Surrogate-model predictions

Within ML-r2SCAN+rVV10, P4/mmm MnPd(110) on F-43m GaP(110) (remark: this method failed a lab check: work of separation) is found to have a work per unit area to separate the interface into two free surfaces of 1.9 J m-2. Within ML-r2SCAN+rVV10, the rutile iridium oxide (110)/hexagonal tantalum diboride (0001) interface is found to have a work per unit area to separate the interface into two free surfaces of 4.6 J m-2. Within ML-r2SCAN+rVV10, the delafossite PtCoO$_{2}$(0001)/CsCl-type SmRh(110) interface is found to have a work per unit area to separate the interface into two free surfaces of 5 J m-2. I4/mcm CoSn2(110) on Fm-3m ZrB12(111) was studied in ML-r2SCAN+rVV10, where its work per unit area to separate the interface into two free surfaces equals 2.9 J m-2. Within ML-r2SCAN+rVV10, the α-Ti$_{3}$SiC$_{2}$(0001)/fluorite-type dysprosium dihydride (111) interface is found to have a work per unit area to separate the interface into two free surfaces of 2.7 J m-2. Within ML-r2SCAN+rVV10, the wurtzite-derived Zn$_{2}$PN$_{3}$(100)/rhombohedral scandium borate (10-11) interface is found to have a work per unit area to separate the interface into two free surfaces of 1.1 J m-2. the fcc platinum(111)/tetragonal Nb$_{3}$Si$_{2}$(110) interface was studied in ML-r2SCAN+rVV10, where its work per unit area to separate the interface into two free surfaces equals 5.5 J m-2. the orthorhombic Ir$_{3}$Si$_{4}$(100)/cubic lanthanum monosulfide (100) interface was studied in ML-r2SCAN+rVV10, where its work per unit area to separate the interface into two free surfaces equals 1.8 J m-2. Within ML-r2SCAN+rVV10, vanadium(110) in contact with strontium molybdate (112) (remark: this method failed a lab check: a work of adhesion's change between two substrates) is found to have a reversible work per unit area to separate the interface into two free surfaces of 2.2 J m-2. the face-centered cubic nickel(100)/tetragonal BaNb$_{4}$O$_{6}$(001) interface was studied in ML-r2SCAN+rVV10, where its work per unit area to separate the interface into two free surfaces equals 1.9 J m-2. Within ML-r2SCAN+rVV10, the α-Al(110)/cubic PtSn$_{2}$(110) interface is found to have a work per unit area to separate the interface into two free surfaces of 1.5 J m-2. Within ML-r2SCAN+rVV10, the orthorhombic TaNi$_{3}$(100)/orthorhombic CaTi$_{2}$O$_{4}$(010) interface is found to have a work per unit area to separate the interface into two free surfaces of 2.6 J m-2. the tetragonal molybdenum disilicide (110)/monoclinic titanium monoxide (20-1) interface was studied in ML-r2SCAN+rVV10, where its work per unit area to separate the interface into two free surfaces equals 2.7 J m-2. Within ML-r2SCAN+rVV10, the cubic vanadium dihydride (111)/D88 pentatitanium trisilicide (10-10) interface is found to have a work per unit area to separate the interface into two free surfaces of 3.6 J m-2. R-3m LiRhO2(0001) on I-42d CuInS2(101) was studied in ML-r2SCAN+rVV10, where its work per unit area to separate the interface into two free surfaces equals 0.4 J m-2. Within ML-r2SCAN+rVV10, the hexagonal LaCu$_{2}$(10-10)/α-Ta(100) interface is found to have a work per unit area to separate the interface into two free surfaces of 3.9 J m-2. beryllium(0001) in contact with V-terminated vanadium aluminum carbide (0001) was studied in ML-r2SCAN+rVV10 (remark: this method has passed no lab check, and failed one on pairs that react), where its reversible work per unit area to separate the interface into two free surfaces equals 4.7 J m-2. Within ML-r2SCAN+rVV10, the tetragonal zirconia(101)/cubic lead selenide (100) interface is found to have a work per unit area to separate the interface into two free surfaces of 0.5 J m-2. Within ML-r2SCAN+rVV10, vanadium(110) in contact with SrVO$_{3}$(110) (remark: this method has passed no lab check, and failed one on pairs that react) is found to have a reversible work per unit area to separate the interface into two free surfaces of 3.1 J m-2. Within ML-r2SCAN+rVV10, the rock-salt protactinium nitride (100)/orthorhombic strontium hafnate (010) interface (remark: this method failed a lab check: work of separation) is found to have a work per unit area to separate the interface into two free surfaces of 1.9 J m-2. iron(110) in contact with C49-type titanium disilicide (001) was studied in ML-r2SCAN+rVV10 (remark: this method has passed no lab check, and failed one on pairs that react), where its reversible work per unit area to separate the interface into two free surfaces equals 4 J m-2. Within ML-r2SCAN+rVV10, C2/m AlNbO4(001) on Pnma SnSe(100) is found to have a work per unit area to separate the interface into two free surfaces of 0.3 J m-2. the bcc sodium(110)/WC-type zirconium monotelluride (10-11) interface was studied in ML-r2SCAN+rVV10, where its work per unit area to separate the interface into two free surfaces equals 0.8 J m-2. Within ML-r2SCAN+rVV10, the zinc-blende zinc telluride (110)/orthorhombic potassium trisulfide (010) interface is found to have a work per unit area to separate the interface into two free surfaces of 0.4 J m-2. the cubic lanthanum hexaboride (111)/cubic ScPt$_{3}$(111) interface was studied in ML-r2SCAN+rVV10, where its work per unit area to separate the interface into two free surfaces equals 4.2 J m-2. Cmcm Hf3AlN(021) on Fm-3m Al(110) was studied in ML-r2SCAN+rVV10, where its work per unit area to separate the interface into two free surfaces equals 2.8 J m-2. the wurtzite-stannite Cu$_{2}$MgSiSe$_{4}$(110)/orthorhombic Ag$_{3}$PSe$_{4}$(110) interface was studied in ML-r2SCAN+rVV10, where its work per unit area to separate the interface into two free surfaces equals 0.6 J m-2. Within ML-r2SCAN+rVV10, the cubic FeCo(110)/tetragonal TiGa$_{3}$(001) interface is found to have a work per unit area to separate the interface into two free surfaces of 4.1 J m-2. Within ML-r2SCAN+rVV10, P42/mnm Ti2N(210) on P63/mmc PtSb(10-10) is found to have a work per unit area to separate the interface into two free surfaces of 3.2 J m-2. Within ML-r2SCAN+rVV10, nickel monoaluminide (110) in contact with rhodium silicide (001) (remark: this method has passed no lab check, and failed one on pairs that react) is found to have a reversible work per unit area to separate the interface into two free surfaces of 3 J m-2. Within ML-r2SCAN+rVV10, the hexagonal carbon(0001)/pyrite-type copper disulfide (100) interface is found to have a work per unit area to separate the interface into two free surfaces of 0.3 J m-2. the hexagonal titanium monoselenide (10-10)/tetragonal iron(II) fluoride (110) interface was studied in ML-r2SCAN+rVV10 (remark: this method failed a lab check: work of separation), where its work per unit area to separate the interface into two free surfaces equals 1.6 J m-2.